Machine-learning estimates, not calculations

- Ama2 Sr2GeSe4(100) on Fm-3m PbS(110): ML-estimated r2SCAN+rVV10 work of separation 0.63 J/m²
- Cd(0001) on top of BeS(111)B: ML-estimated r2SCAN+rVV10 (remark: this method failed a lab check: work of separation) work of separation 0.63 J/m²
- MoO3(100) on top of InS(100): ML-estimated r2SCAN+rVV10 work of separation 0.25 J/m²
- Im-3m Ta(110) on R3m Ga3PO7(11-20): ML-estimated r2SCAN+rVV10 (remark: this method failed a lab check: work of separation) work of separation 3.28 J/m²
- MgTi2O5(001) on top of rhombohedral Al2O3(01-12): ML-estimated r2SCAN+rVV10 work of separation 1.84 J/m²
- TaGe2(10-10) on top of V3Sb(110): ML-estimated r2SCAN+rVV10 work of separation 5.29 J/m²
- TbZn(111) on top of BaMg2Sb2(0001): ML-estimated r2SCAN+rVV10 (remark: this method failed a lab check: work of separation) work of separation 1.71 J/m²
- R-3m Ba2PCl(0001) on Pnnm CaCl2(100): ML-estimated r2SCAN+rVV10 work of separation 0.44 J/m²
- Bi2Te3(0001) on top of hexagonal MoS2(0001): ML-estimated r2SCAN+rVV10 work of separation 0.27 J/m²
- SrHg(100) on top of tetragonal YSi2(103): ML-estimated r2SCAN+rVV10 work of separation 1.47 J/m²
- P6/mmm YB2(10-11) on P63/mmc Ti3Al(0001): ML-estimated r2SCAN+rVV10 work of separation 3.45 J/m²
- BaMoO3(100) on top of MgAl2O4(100): ML-estimated r2SCAN+rVV10 (remark: this method failed a lab check: work of separation) work of separation 2.21 J/m²
- cubic NbN(100) on top of CrB(010): ML-estimated r2SCAN+rVV10 work of separation 3 J/m²
- LiNbO2(0001) on top of Ba5Nb4O15(0001): ML-estimated r2SCAN+rVV10 work of separation 1.98 J/m²
- P2/c MgWO4(010) on Pmn21 AgCd2GaS4(100): ML-estimated r2SCAN+rVV10 work of separation 0.56 J/m²
- Nb2C(100) on top of TiSe2(0001): ML-estimated r2SCAN+rVV10 work of separation 2.19 J/m²